# Estimates from a network trained on simulations for possibly hypothetical materials (not first-principles results)

TaCs2I2Br4 (P2_12_12_1) by ML-r²SCAN+rVV10 -> predicted bandgap 0.4 eV
V2H10Ce2Cl10N2 (C2/c) by ML-r²SCAN+rVV10 -> ΔEf -1.4 eV/atom
GeSbTe3 (R-3), (0001) surface by ML-r²SCAN+rVV10 -> ionisation energy 5.0 eV
1L SnS2 in contact with Pb(100) by ML-r²SCAN+rVV10 -> unrelaxed interfacial cleavage energy 0.5 J/m^2